Estimates for ideal, clean interfaces

Q: What does ML-estimated r2SCAN+rVV10 give for the NbB(010)/SiC2N4(100) interface (remark: this method failed a lab check: work of separation)?
A: The work of separation is 2.4 J/m².

Task: estimate the ML-estimated r2SCAN+rVV10 result for the AlB2(0001)/Rb2Se(111) interface (remark: this method failed a lab check: work of separation).
Answer: work of separation 0.3 J/m²

Q: What does ML-estimated r2SCAN+rVV10 give for the LiO(10-10)/CuAlS2(101) interface?
A: The work of separation is 0.3 J/m².

Q: What does ML-estimated r2SCAN+rVV10 give for the Hf5Si3(10-10)/MgSc2S4(110) interface (remark: this method failed a lab check: work of separation)?
A: The work of separation is 2.2 J/m².